At the ML-r2SCAN level, the Cu₂BeSiTe₂S₂ (101) surface in C2 shows a surface energy of 0.42 J/m². According to ML-r²SCAN+rVV10, the ScMgGeP₃ (30-31) surface in P6/mmm has a surface energy of 0.81 J/m².